These calculated values have been blurred a little, so none is exact

According to approximate HSE06, a complex of La at a site normally held by Hf and Ca at a site normally held by Hf at nearest-neighbour separation in monoclinic HfO2 has an association energy for Ca_Hf(-2) + La_Hf(-1) → Ca_Hf–La_Hf(-3) of -0.23 eV.

At the approximate HSE06 level, the nearest-neighbour configuration of a single Ge atom replacing Si and a single F interstitial in 4H-SiC shows a binding energy (positive if they attract) (Ge_Si(0) + F_i(-1) → Ge_Si–F_i(-1)) of -0.11 eV.

According to approximate HSE06, a complex of Ga in place of one As atom and Se at an As site in zinc-blende GaAs has a binding energy (positive if they attract) (Ga_As(0) + Se_As(+1) → Ga_As–Se_As(+1)) of 0.1 eV.

At the approximate HSE06 level, S on O's site next to a vacancy of Si in α-quartz SiO2 in P3221 (remark: S_O–v_Si(-4) may not be converged; v_Si(-4) may not be converged) shows a binding energy of the pair in charge state -4 of 1.91 eV.

At the approximate HSE06 level, the Fe_Ga-Be_i pair in wurtzite GaN in P63mc shows a binding energy for Fe_Ga(0) + Be_i(+2) → Fe_Ga–Be_i(+2) of 0.11 eV.

According to approximate HSE06, a nearest-neighbor pair of a V_Sb vacancy and a Zn_Ga substitution in zinc-blende GaSb in F-43m (remark: v_Sb can rearrange into a lower defect) has a binding energy, neutral complex from neutral partners of 1.34 eV.

At the approximate HSE06 level, the F_O-H_i complex in B4 ZnO shows a binding energy for all-neutral constituents of 0.01 eV.

At the approximate HSE06 level, a nearest-neighbor pair of Pt at a Si site and C at a Si site in c-Si shows a fixed-charge binding energy for C_Si(0) + Pt_Si(0) → C_Si–Pt_Si(0) of 0.82 eV.

According to approximate HSE06, a complex of Sr on the Hf site and substitutional Y on the Hf sublattice in Hf0.5Zr0.5O2 in hafnia's polar orthorhombic form, with Hf and Zr in alternate (001) planes (remark: the host may rearrange around Sr_Hf–Y_Hf(+1); the host may rearrange around Sr_Hf(+1)) has a pair binding energy at total charge +1 of 0.07 eV.

At the approximate HSE06 level, Ge occupying one Zr site adjacent to an interstitial O atom in monoclinic ZrO2 shows a binding energy (positive if they attract) (Ge_Zr(0) + O_i(0) → Ge_Zr–O_i(0)) of 0.32 eV.

According to approximate HSE06, the O monovacancy adjacent to one H atom in an interstitial position in wurtzite BeO (remark: the atom fills the vacancy) has a binding energy associated with v_O(0) + H_i(+1) → v_O–H_i(+1) of 4.03 eV.

According to approximate HSE06, the C_N-V_N complex in BN in F-43m (remark: C_N–v_N can rearrange into a lower defect; v_N can rearrange into a lower defect) has a binding energy (Fermi level at the conduction band's bottom) of -0.52 eV.